Within ML-r2SCAN+U, MoNiCa2O6 (#1) is found to have a log moment slope with log volume of 0.0.
Cu3Mo2O10Li2 (#2) was studied in ML-r2SCAN meta-GGA, where its log moment slope with log volume equals 0.0.
Within ML-r2SCAN meta-GGA, Al2Pt6Ni (#69) is found to have a log moment slope with log volume of 2.5.
Within ML-r2SCAN meta-GGA, Mg4Co2CuZn (R-3m) is found to have a log moment slope with log volume of 0.9.
Within ML-r2SCAN meta-GGA, Au7Pd7IrV16Ba (#156) is found to have a log moment slope with log volume of 2.9.
Ir2Ni8Cr (#12) was studied in ML-r2SCAN meta-GGA, where its log moment slope with log volume equals 2.7.
Cr2Sr3SiO9 (#5) was studied in ML-r2SCAN+U, where its log moment slope with log volume equals 0.5.
Within ML-r2SCAN meta-GGA, CuPtRh (#156) is found to have a log moment slope with log volume of 5.9.
MoLa2Ge3 (#25) was studied in ML-r2SCAN meta-GGA, where its log moment slope with log volume equals 2.6.
Within ML-r2SCAN meta-GGA, Zr5MnGa4 (P4/mmm) is found to have a log moment slope with log volume of 1.2.
GdVSi2NiO9 (#119) was studied in ML-r2SCAN+U, where its log moment slope with log volume equals 0.1.